Q: What does ML-r²SCAN+U give for Sn2Fe2Ti3La2Sr2O16 (P1)?
A: The effective mass of a hole (m*h) is 4 m_e.

Q: What does ML-r²SCAN with HSE06 band edges give for Mg2Au on top of gallium nitride (10-10) (remark: this method failed a lab check)?
A: The φBn is 1.2 eV.

Task: estimate the ML-r²SCAN result for Rb3Ba2SrPt12 (R32).
Answer: predicted E_gap 0.0 eV

Q: What does ML-PBEsol+U give for IrAl2O5 (Cmcm) (remark: without LO-TO splitting)?
A: The top zone-centre optical mode is 837 1/cm.

Q: What does ML-r²SCAN give for Ca2Zn3Al6 (P-62m)?
A: The free-carrier plasma frequency is 4.1 eV.

Q: What does ML-r²SCAN give for MnCo4Ir2B5 (P-3m1)?
A: The bulk elastic modulus is 240 GPa.

Q: What does ML-r²SCAN+rVV10 give for amorphous Si79Ba21 oxynitride with 45% N (remark: a learned potential made the glass)?
A: The density is 3.5 g cm⁻³.

Task: estimate the ML-r²SCAN result for Zn5YSc6 (Immm).
Answer: formation energy -0.3 eV/atom

Task: estimate the ML-r²SCAN result for a dilute S dopant in Au.
Answer: heat of solution ΔH_sol from the pure element 1.4 eV

Task: estimate the ML-r²SCAN+rVV10 result for Pa6CCl15 (P6/m) (remark: without LO-TO splitting).
Answer: top zone-centre optical mode 412 1/cm

Q: What does ML-r²SCAN give for TaLi3O4 (I-43m)?
A: The r2SCAN high-frequency relative permittivity is 3.6.

Task: estimate the ML-r²SCAN result for Al7Cu5Mg (Imm2).
Answer: formation energy -0.2 eV/atom

Task: estimate the ML-r²SCAN result for the AuZnZr(001) surface (Cmcm).
Answer: workfunction 4.2 eV

Q: What does ML-r²SCAN give for TaMg3N4 (I4/mmm)?
A: The bulk elastic modulus is 193 GPa.

Q: What does ML-r²SCAN+U give for Fe2VTaO8 (P2_1)?
A: The effective mass of a hole (m*h) is 3.0 m_e.

Q: What does ML-HSE give for InNi5BaP2 (P4/mmm)?
A: The predicted E_gap is 0.0 eV.